Estimated by a model fitted to DFT

Compound & Symmetry & System & Method & Energy gain upon C_i(-1) + Mn_i(0) → C_i–Mn_i(-1) [eV] \\
\hline
wurtzite GaN & P63mc & nearest-neighbor pair of a Mn interstitial and interstitial C & ML-estimated HSE06 & 1.65 \\